Surrogate-model predictions

- alpha-quartz O₂Si, Mg_{Si}–Naᵢ: ML-estimated DFT-HSE06 association energy (Mg_{Si}⁻² + Naᵢ⁺¹ -> (Mg_{Si}–Naᵢ)⁻¹, isolated defects minus complex) 2.6 eV
- w-AlN, Ga_{N}–Ge_{Al}: ML-estimated DFT-HSE06 association energy (Ga_{N}⁺⁴ + Ge_{Al}⁺¹ -> (Ga_{N}–Ge_{Al})⁺⁵, isolated defects minus complex) -1.47 eV